Surrogate-model predictions

Within ML-estimated hybrid DFT (HSE06), Be on Hf's site next to Ti on Hf's site in HfO2 [Pca21] (remark: shallow levels aren't counted) is found to have a transition level (3-/4-) above Ev of 5.46 eV.